Learned estimates of DFT results for possibly hypothetical materials

ML-DFT-r2SCAN run on Na5RbTi2O7 (P21), (101) surface finished: ionization potential = 4.4 eV
an ML model of a learned potential run on amorphous As83Mg17 oxide finished: density = 3.5 g/cm³
ML-DFT-r2SCAN run on melt-quenched amorphous Ta0.66Si0.34OxNy (N/(N+O) = 0.5) (remark: a learned potential made the glass) finished: static dielectric constant = 17
ML-r2SCAN+rVV10 run on melt-quenched amorphous Zn0.44In0.38Ga0.18O1.28 (remark: a learned potential made the glass) finished: density = 6.1 g/cm³
ML-DFT-r2SCAN run on melt-quenched amorphous Mo12O6Si73Y9 (mass density 2.610 g cm⁻³) (remark: a learned potential made the glass) finished: static dielectric constant = 19
an ML model of the study of a defect (r2SCAN, against HSE06's band edges) run on La4Bi2O9 (P1), C on O's site (remark: further charges may be stable) finished: defect's formation energy in mid-gap, under the growth that favours it = 5.2 eV
ML-DFT-PBEsol run on LaHfC2 (10-14) (R-3m, No. 166) finished: work function = 3.1 eV
ML-DFT-r2SCAN run on ThCuAgH2Se2 (Pmmn, No. 59), at a temperature of 300 K finished: isotopically pure lattice thermal conductivity = 1.3 W/(m K)
ML-DFT-r2SCAN run on Ag2SiAs4O13 (P-1) finished: shear modulus = 36 GPa
ML-HSE06 + spin-orbit coupling run on junction between Ga0.875Al0.125As and Al0.4375In0.5625As on a (001) AlAs0.9375Sb0.0625 substrate (remark: this method failed a lab check) finished: hole barrier from the first layer into the second = 0.0 eV
ML-r2SCAN+U run on double perovskite LiLa2MoO6 finished: hole mass = 7 m_e
ML-DFT-r2SCAN run on KAcF4 (Cmcm) finished: static dielectric constant = 8
ML-DFT-r2SCAN run on RaNi2Zn (Pmma) finished: bulk modulus = 43 GPa
ML-DFT-r2SCAN run on Sc13O7IrPt6Si (1 -1 0) (P1, No. 1) finished: surface energy = 1.3 J/m²
ML-DFT-r2SCAN run on BeGaPt (F-43m, No. 216) finished: shear modulus = 23 GPa
ML-HSE06 on a learned potential's paths run on Pb2S3 (Pnma, No. 62), S vacancy hopping, ion charge: -2, path: the easiest finished: migration barrier = 0.6 eV
an ML model of a dielectric-dependent hybrid + spin-orbit coupling run on junction between SrSnO3 and Ba0.5Ca0.5Zr0.25Hf0.75O3 on a (001) GdScO3 substrate (remark: this method failed a lab check) finished: electron barrier from the first layer into the second = 1.6 eV
ML-DFT-r2SCAN run on Sb3Se2S (P-3m1, No. 164), neutral Sb-site vacancy, antimony-rich environment finished: formation energy = 0.3 eV
ML-r2SCANh run on Li2MoO3(TeO3) (P21/c, No. 14) finished: electronic permittivity = 3.8
ML-r2SCAN+rVV10 with HSE06 band edges run on barium tritelluride (BaTe3) (P-421m, No. 113), Te-site Br (remark: further charges may be stable) finished: transition level above valence band (0/-1) = 1.0 eV
ML-DFT-r2SCAN run on La3Ge2 (2-1-16) (R-3, No. 148) finished: surface energy = 0.8 J/m²
ML-r2SCAN+rVV10 run on BaLa2O2 (0 0 1) (I4/mmm, No. 139) finished: work function = 2.4 eV
ML-DFT-HSE06 run on CsTi2(NO4)3 (R-3c, No. 167) finished: predicted band gap = 4.1 eV
ML-DFT-r2SCAN run on Al2WN4 (0001) (P63/mmc, No. 194) finished: surface energy = 0.6 J/m²